Estimated by a model fitted to DFT

{"compound": "wurtzite aluminum nitride", "system": "V_N-As_Al", "method": "ML-predicted hybrid DFT (HSE06)", "remark": "shallow levels aren't counted", "(-/2-) defect level above the top of the valence band [eV]": 4.75}
{"compound": "ferroelectric orthorhombic hafnia", "system": "W_Hf-B_Hf", "method": "estimated hybrid DFT (HSE06)", "remark": "shallow levels aren't counted", "(3+/2+) defect level above the top of the valence band [eV]": 0.51}
{"compound": "θ-aluminum oxide", "system": "Nᵢ-Hf_Al", "method": "surrogate hybrid DFT (HSE06)", "remark": "shallow levels aren't counted", "(+/0) defect level above the top of the valence band [eV]": 2.01}
{"compound": "diamond cubic Si", "space_group": "Fd-3m", "system": "P on Si's site next to interstitial Na", "method": "estimated hybrid DFT (HSE06)", "remark": "shallow levels aren't counted", "(2+/0) defect level above the top of the valence band [eV]": 0.84}